Machine-learning estimates, not calculations

crystal & theory & work of separation per unit area [J/m²] \\
\hline
P6/mmm HfB2(0001) on P63/mmc ZrNi3(0001) & ML-r²SCAN+rVV10 & 5.6 \\